Sr3SnO(110) on a BaSnO3(110) substrate was studied in ML-r2SCAN+rVV10 (remark: this method failed a lab check), where its interfacial work of separation equals 1.6 J m-2.

Ga(010) on LaInO3(100) (orthorhombic perovskite structure) was studied in ML-r2SCAN+rVV10 (remark: this method failed a lab check), where its interfacial work of separation equals 1.4 J m-2.

Within ML-r2SCAN+rVV10, FeBr3 in bilayer form (remark: this method failed a lab check) is found to have a work of adhesion of 0.20 J m-2.

Ag5 Er1 La2 [I4/mmm, no. 139] was studied in ML-r2SCAN (remark: 4f levels left out), where its estimated band gap equals 0.0 eV.

Within ML-r2SCAN+rVV10, the (1-21) surface of Ti2SnO5 [P-1] is found to have an ionization energy of 5.6 eV.

The (11-21) face of Ac1 Pd1 Tl1 [P-62m, no. 189] was studied in ML-RPBE, where its Ead of C using RPBE equals 3.4 eV.

Within ML-r2SCAN, a crystalline TaC/a-Al2O3 stack, with 2 interfacial O atoms per nm² (remark: a learned potential made the glass; this method failed a lab check) is found to have an effective gate work function φm,eff of 4.9 eV.

Within ML-HSE06+SOC, the AlAs1−xSbx (x = 0.25)/AlAs1−xPx (x = 0.875) heterojunction, pseudomorphic on GaAs(001) (remark: this method failed a lab check) is found to have a ΔEv (AlAs0.75Sb0.25 relative to AlAs0.125P0.875) of 0.8 eV.